CaPb–a-SiO2 interface by ML-r²SCAN (remark: a learned potential made the glass; this method failed a lab check) => effective work function of the metal on the dielectric 3.11 eV
Co3Ru–a-ZrO2 interface by ML-r²SCAN (remark: a learned potential made the glass; this method failed a lab check) => effective work function of the metal on the dielectric 4.43 eV
Os3Ti on amorphous SiO2 by ML-r²SCAN (remark: a learned potential made the glass; this method failed a lab check) => effective work function of the metal on the dielectric 4.24 eV
V3Al–a-HfO2 interface by ML-r²SCAN (remark: a learned potential made the glass; this method failed a lab check) => effective work function of the metal on the dielectric 3.71 eV
Mo3Ru–a-SiO2 interface by ML-r²SCAN (remark: a learned potential made the glass; this method failed a lab check) => effective work function of the metal on the dielectric 4.10 eV
largely disordered LaMo–a-HfO2 interface by ML-r²SCAN (remark: a learned potential made the glass; this method failed a lab check) => effective work function of the metal on the dielectric 3.33 eV
crystalline PtRe–a-ZrO2 interface by ML-r²SCAN (remark: a learned potential made the glass; this method failed a lab check) => effective work function of the metal on the dielectric 4.67 eV
Ba3Sr–a-SiO2 interface by ML-r²SCAN (remark: a learned potential made the glass; this method failed a lab check) => effective work function of the metal on the dielectric 2.84 eV
crystalline Ni3Ir–a-Al2O3 interface by ML-r²SCAN (remark: a learned potential made the glass; this method failed a lab check) => effective work function of the metal on the dielectric 4.99 eV
HfIn–a-HfO2 interface, with 7 O/nm² at the interface by ML-r²SCAN (remark: a learned potential made the glass; this method failed a lab check) => effective work function of the metal on the dielectric 3.87 eV
crystalline Zr3HfN4–a-HfSiO4 interface by ML-r²SCAN (remark: a learned potential made the glass; this method failed a lab check) => effective work function of the metal on the dielectric 3.90 eV
Au3Hf–a-HfO2 interface, with 2 O/nm² at the interface by ML-r²SCAN (remark: a learned potential made the glass; this method failed a lab check) => effective work function of the metal on the dielectric 4.21 eV
largely disordered Zr3Tc on amorphous Al2O3 with 2 O/nm² between them by ML-r²SCAN (remark: a learned potential made the glass; this method failed a lab check) => effective work function of the metal on the dielectric 3.56 eV
crystalline PtTa–a-Al2O3 interface by ML-r²SCAN (remark: a learned potential made the glass; this method failed a lab check) => effective work function of the metal on the dielectric 4.49 eV
LuHf–a-ZrO2 interface, with 2 O/nm² at the interface by ML-r²SCAN (remark: a learned potential made the glass; this method failed a lab check) => effective work function of the metal on the dielectric 3.52 eV
Fe3Si on amorphous ZrO2 with 7 O/nm² between them by ML-r²SCAN (remark: a learned potential made the glass; this method failed a lab check) => effective work function of the metal on the dielectric 4.69 eV
crystalline HfV on amorphous Al2O3 by ML-r²SCAN (remark: a learned potential made the glass; this method failed a lab check) => effective work function of the metal on the dielectric 3.53 eV
crystalline FeNbN2–a-HfSiO4 interface, with 7 O/nm² at the interface by ML-r²SCAN (remark: a learned potential made the glass; this method failed a lab check) => effective work function of the metal on the dielectric 5.70 eV
crystalline MoTiC2–a-HfSiO4 interface by ML-r²SCAN (remark: a learned potential made the glass; this method failed a lab check) => effective work function of the metal on the dielectric 4.55 eV
crystalline Mo3Ta–a-HfO2 interface by ML-r²SCAN (remark: a learned potential made the glass; this method failed a lab check) => effective work function of the metal on the dielectric 3.91 eV
W3N on amorphous ZrO2 by ML-r²SCAN (remark: a learned potential made the glass; this method failed a lab check) => effective work function of the metal on the dielectric 4.04 eV
crystalline TiZrN2–a-Al2O3 interface by ML-r²SCAN (remark: a learned potential made the glass; this method failed a lab check) => effective work function of the metal on the dielectric 3.21 eV
Hf3Ru–a-HfO2 interface, with 2 O/nm² at the interface by ML-r²SCAN (remark: a learned potential made the glass; this method failed a lab check) => effective work function of the metal on the dielectric 3.54 eV
WSi3–a-HfSiO4 interface, with 4.5 O/nm² at the interface by ML-r²SCAN (remark: a learned potential made the glass; this method failed a lab check) => effective work function of the metal on the dielectric 4.44 eV